# Estimates from a network trained on simulations for real and hypothetical materials (not calculations)

With ML-r²SCAN, we obtain for TaC on top of CdZnTe2 (001) an interface energy per unit area of 1.3 J/m2.
Calculations on PtBi on top of AlGaN2 (000-1) with ML-r²SCAN yield an interface energy per unit area of 2.0 J/m2.
Calculations on ScPd on Ge(111) with ML-r²SCAN yield an interface energy per unit area of 0.1 J/m2.
With ML-r²SCAN, we obtain for CuSe2 on AlSb(110) an interface energy per unit area of -0.3 J/m2.
Calculations on Fe3Sn on top of ZnO (0001) with ML-r²SCAN yield an interface energy per unit area of 1.7 J/m2.
Calculations on Sc5Si3 on top of GaAs (110) with ML-r²SCAN yield an interface energy per unit area of -0.5 J/m2.
With ML-r²SCAN, we obtain for LaZn5 on top of GaP (001) an interface energy per unit area of 0.2 J/m2.
Calculations on Pd2As on top of BeTe (001) with ML-r²SCAN yield an interface energy per unit area of 0.7 J/m2.
Calculations on LaCu2 on top of ZnTe (001) with ML-r²SCAN yield an interface energy per unit area of -1.1 J/m2.
Calculations on HfCo2 on top of α-Ga2O3 (0001) with ML-r²SCAN yield an interface energy per unit area of -2.4 J/m2.
With ML-r²SCAN, we obtain for Ir2Si on ZnO(000-1) an interface energy per unit area of 0.5 J/m2.
Calculations on WRh3 on top of BAs (001) with ML-r²SCAN yield an interface energy per unit area of 1.0 J/m2.